Estimated by a model fitted to DFT

Compound, Method, Remark, Result
TaSb2(10-1) [C2/m]/ZnSiO3(100) [C2/c] stack, ML-r2SCAN+rVV10, this method failed a lab check: work of separation, separation work 0.5 J/m²
YF3(010) [Pnma]/Ca4As2O(001) [I4/mmm] stack, ML-r2SCAN+rVV10, -, separation work 0.5 J/m²
Co2B(211) [I4/mcm]/Ag2F(01-11) [P-3m1] stack, ML-r2SCAN+rVV10, -, separation work 2.2 J/m²
Mg(0001) on SiO2(110) (rutile structure), ML-r2SCAN+rVV10, this method failed a lab check: a work of adhesion's change between two substrates, ideal work of separation (W_sep) 1 J/m²
MoP2(021) [Cmc2_1]/NbN(100) [Fm-3m] stack, ML-r2SCAN+rVV10, -, separation work 1.9 J/m²
CrB4(101) [Pnnm]/LaPt2(110) [Fd-3m] stack, ML-r2SCAN+rVV10, -, separation work 3 J/m²
Pmmn Cu3Sn(001) on Fm-3m MgO(100), ML-r2SCAN+rVV10, this method failed a lab check: work of separation, separation work 0.5 J/m²
SiC2N4(111) [Pn-3m]/Na2S(111) [Fm-3m] stack, ML-r2SCAN+rVV10, -, separation work 1.1 J/m²
Cd(0001) [P6_3/mmc]/Co(10-11) [P6_3/mmc] stack, ML-r2SCAN+rVV10, -, separation work 2.2 J/m²
BiVO4(010) [C2/c]/ZrO2(001) [P4_2/nmc] stack, ML-r2SCAN+rVV10, -, separation work 2.1 J/m²
LaGa2(0001) [P6/mmm]/Zr5Al3C(0001) [P6_3/mcm] stack, ML-r2SCAN+rVV10, -, separation work 3 J/m²
TiAl(101) [P4/mmm]/Au(111) [Fm-3m] stack, ML-r2SCAN+rVV10, -, separation work 3.6 J/m²
Pna21 CdP2(100) on R-3 BaSnF6(01-12), ML-r2SCAN+rVV10, -, separation work 0.4 J/m²
ZnPtF6(01-12) [R-3]/K3OI(110) [Pm-3m] stack, ML-r2SCAN+rVV10, -, separation work 0.9 J/m²
Ag(111) [Fm-3m]/NiO(100) [Fm-3m] stack, ML-r2SCAN+rVV10, this method failed a lab check: work of separation, separation work 1 J/m²
P-62m Pd2Ge(11-21) on P63/mmc WSe2(0001), ML-r2SCAN+rVV10, this method failed a lab check: work of separation, separation work 0.6 J/m²
P63/mmc V2GaC(10-10) on P63/mmc Ru2B3(10-10), ML-r2SCAN+rVV10, -, separation work 3.4 J/m²
Ti2O3(01-12) [R-3c]/ScB2(11-20) [P6/mmm] stack, ML-r2SCAN+rVV10, -, separation work 2.3 J/m²
Y2C(10-14) [R-3m]/La3TaO7(001) [Cmcm] stack, ML-r2SCAN+rVV10, this method failed a lab check: work of separation, separation work 2.1 J/m²
NbPd3(101) [I4/mmm]/Co(110) [Fm-3m] stack, ML-r2SCAN+rVV10, -, separation work 5.1 J/m²
BaSe(100) [Fm-3m]/MgTe(10-10) [P6_3mc] stack, ML-r2SCAN+rVV10, -, separation work 0.5 J/m²
Mg(0001) on MoN(10−11) (δ-MoN type), ML-r2SCAN+rVV10, "this method has passed no lab check, and failed one on pairs that react", ideal work of separation (W_sep) 2.4 J/m²
PtTe(0001) [R-3m]/RbErO2(0001) [R-3m] stack, ML-r2SCAN+rVV10, this method failed a lab check: work of separation, separation work 0.4 J/m²
HfMo2(110) [Fd-3m]/Ti5Te4(100) [I4/m] stack, ML-r2SCAN+rVV10, -, separation work 2.2 J/m²